Surrogate-model predictions

The nearest-neighbour pair of the Be-on-Si substitution and substitutional B on the C site in 3C-SiC was studied in estimated HSE06, where its binding energy of the neutral pair equals 1.7 eV.